Learned estimates of DFT results for real and hypothetical materials

Formula & Symmetry & Case & Functional & Remark & Result \\
\hline
amorphous As71Mg29 oxynitride with 39% N & - & - & ML-r2SCAN & a learned potential made the glass & predicted band gap including tail states 2.54 eV \\
FAu$_{9}$ & C2/m, #12 & - & ML-r2SCAN & - & enthalpy of formation -0.09 eV per atom \\
Tl2SnSe3 & C2/m & - & ML-r2SCAN+rVV10 & - & bulk modulus K 24.9 GPa \\
amorphous Ge19As25Se36S20 & - & - & ML-r2SCAN+D3 & a learned potential made the glass & formation energy E$_{f}$ -0.11 eV per atom \\
LiNdO2 & Pnma & - & ML-r2SCAN & without LO-TO splitting & highest-frequency Γ mode without LO–TO splitting 649 cm-1 \\
amorphous Ge5S55Se30Te10 & - & - & ML-r2SCAN with HSE06's shift & a learned potential made the glass; this method failed a lab check & predicted Tauc optical gap 1.55 eV \\
sodium superoxide & Immm, #71 & - & ML-r2SCAN & - & free-carrier plasma frequency 1.80 eV \\
KSmS$_{2}$(10$\bar{1}$4) covered by Ba$_{4}$As$_{2}$O(001) & - & - & ML-r2SCAN+rVV10 with HSE06 band edges & 4f levels left out & valence band lineup (film measured from the substrate) 1.66 eV \\
ScRh on BAs(001) & - & - & ML-r2SCAN with HSE06 band edges & this method failed a lab check & Schottky barrier height for electrons 1.10 eV \\
Mg3Pd4Sb & R-3m & (10-11) surface & ML-r2SCAN+rVV10 & - & electron work function 4.10 eV \\
SrPr2Ag6 & P6/mmm & - & ML-r2SCAN & - & enthalpy of formation -0.24 eV per atom \\
LaPd$_{5}$/InGaAs$_{2}$(001) contact & - & - & ML-r2SCAN with HSE06 band edges & this method failed a lab check & Schottky barrier height for electrons -0.10 eV \\
IrPO & P213 & O vacancy & ML-r2SCAN with HSE06 band edges & further charges may be stable & (-/0) charge transition level above the VBM 2.11 eV \\
P-6m2 NbN(10-10) on F-43m ZnSe(111)A, fit 2 & - & - & ML-r2SCAN+rVV10 & this method failed a lab check & work of interfacial separation 0.60 J m⁻² \\
NbCoC$_{2}$ & P4/nmm, #129 & - & ML-r2SCAN, quasi-harmonic to first order & - & α$_{V}$/3 at room temperature (r2SCAN) 6.2 10⁻⁶/K \\
Li$_{2}$GaBS$_{4}$ & I$\bar{4}$, #82 & evaluated at temperature T = 300 K & ML-r2SCAN & - & lattice contribution to thermal conductivity in the isotopically pure limit 12.4 W/(m K) \\